Machine-learning estimates, not calculations

When the Fe(110)–fluorite-type CoSi2(111) interface is calculated with ML-estimated r2SCAN+rVV10 (remark: this method has passed no lab check, and failed one on pairs that react), the work of separation is 3.84 J/m².

When the Ce(111)–MnP-type NiGe(011) interface is calculated with ML-estimated r2SCAN+rVV10 (remark: this method has passed no lab check, and failed one on pairs that react), the work of separation is 3.1 J/m².

When the K(110)–antifluorite-type Li2O(110) interface is calculated with ML-estimated r2SCAN+rVV10 (remark: this method failed a lab check: a work of adhesion's change between two substrates), the work of separation is 0.37 J/m².

When AuSn4(001) [Ccce] on a ZrH2(101) [I4/mmm] substrate is calculated with ML-estimated r2SCAN+rVV10, the work of separation is 1.36 J/m².

We ran ML-estimated r2SCAN+rVV10 on P-43m Cu3NbS4(100) on I41/a BaMoO4(001) and found that its work of separation is 0.83 J/m².

When Rb3AuO(110) [Pm-3m] on a ZnSe(110) [F-43m] substrate is calculated with ML-estimated r2SCAN+rVV10, the work of separation is 0.68 J/m².

We ran ML-estimated r2SCAN+rVV10 on TaB2(10-12) [P6/mmm] on an Ag2O(100) [Pn-3m] substrate (remark: this method failed a lab check: work of separation) and found that its work of separation is 3.99 J/m².

When Ga2O3(01-12) [R-3c] on an YNbO4(010) [C2/c] substrate is calculated with ML-estimated r2SCAN+rVV10, the work of separation is 1.82 J/m².

When Fm-3m Ir(111) on P63/mcm Zr5Al3C(0001) is calculated with ML-estimated r2SCAN+rVV10, the work of separation is 5.23 J/m².

When MnBi(10-10) [P63/mmc] on a CaF2(110) [Fm-3m] substrate is calculated with ML-estimated r2SCAN+rVV10 (remark: this method failed a lab check: work of separation), the work of separation is 0.26 J/m².

When PtS2(0001) [P-3m1] on a SiC2N4(111) [Pn-3m] substrate is calculated with ML-estimated r2SCAN+rVV10, the work of separation is 0.4 J/m².

We ran ML-estimated r2SCAN+rVV10 on WS2(0001) [P63/mmc] on a RuGa2(001) [Fddd] substrate and found that its work of separation is 0.66 J/m².